Output of a DFT surrogate for known or invented materials (not first-principles results):

Hg solute in Co at 800 K; ML-r²SCAN; free energy of segregation to grain boundaries: -0.70 eV
B in Al at 550 K; ML-r²SCAN; free energy of segregation to grain boundaries: -0.82 eV
Sr solute in Ag at 850 K; ML-r²SCAN; free energy of segregation to grain boundaries: -0.84 eV
La solute in Pd at 600 K; ML-r²SCAN; free energy of segregation to grain boundaries: -0.94 eV
Be in Cu at 850 K; ML-r²SCAN; free energy of segregation to grain boundaries: -0.40 eV
I solute in Ni at 600 K; ML-r²SCAN; free energy of segregation to grain boundaries: -1.33 eV
Cl in Al at 600 K; ML-r²SCAN; free energy of segregation to grain boundaries: -1.41 eV
S solute in Ni at 700 K; ML-r²SCAN; free energy of segregation to grain boundaries: -1.22 eV
H solute in Co at 450 K; ML-r²SCAN; free energy of segregation to grain boundaries: -0.24 eV
Sn in Ag at 750 K; ML-r²SCAN; free energy of segregation to grain boundaries: -0.13 eV
Ba solute in Pt at 850 K; ML-r²SCAN; free energy of segregation to grain boundaries: -1.91 eV
Zn solute in Mo at 700 K; ML-r²SCAN; free energy of segregation to grain boundaries: -0.54 eV
Tc solute in Al at 500 K; ML-r²SCAN; free energy of segregation to grain boundaries: -0.28 eV
Sr dissolved in Co (hcp) at 400 K; ML-r²SCAN; free energy of segregation to grain boundaries: -1.87 eV
Ga solute in Ag at 600 K; ML-r²SCAN; free energy of segregation to grain boundaries: -0.19 eV
O dissolved in Co (hcp) at 900 K; ML-r²SCAN; free energy of segregation to grain boundaries: -0.84 eV
Sn in Al at 900 K; ML-r²SCAN; free energy of segregation to grain boundaries: -0.64 eV
Hg in Ni at 800 K; ML-r²SCAN; free energy of segregation to grain boundaries: -0.79 eV
O in Al at 500 K; ML-r²SCAN; free energy of segregation to grain boundaries: -0.34 eV
Mg in Cu at 850 K; ML-r²SCAN; free energy of segregation to grain boundaries: -0.44 eV
Sn solute in Al at 450 K; ML-r²SCAN; free energy of segregation to grain boundaries: -0.67 eV
Sb solute in Cu at 450 K; ML-r²SCAN; free energy of segregation to grain boundaries: -0.75 eV
Cd solute in Co at 600 K; ML-r²SCAN; free energy of segregation to grain boundaries: -0.67 eV
Mn in Ti at 650 K; ML-r²SCAN; free energy of segregation to grain boundaries: -0.17 eV
Se solute in Ni at 450 K; ML-r²SCAN; free energy of segregation to grain boundaries: -0.94 eV
Rh solute in Ti at 850 K; ML-r²SCAN; free energy of segregation to grain boundaries: -0.51 eV
P solute in Mo at 800 K; ML-r²SCAN; free energy of segregation to grain boundaries: -1.77 eV
Ge in Ni at 700 K; ML-r²SCAN; free energy of segregation to grain boundaries: -0.37 eV
Se solute in Ag at 400 K; ML-r²SCAN; free energy of segregation to grain boundaries: -0.36 eV
Bi solute in Pd at 600 K; ML-r²SCAN; free energy of segregation to grain boundaries: -0.41 eV
Mg in Ag at 500 K; ML-r²SCAN; free energy of segregation to grain boundaries: -0.14 eV
Tc in hcp Co at 600 K; ML-r²SCAN; free energy of segregation to grain boundaries: -0.22 eV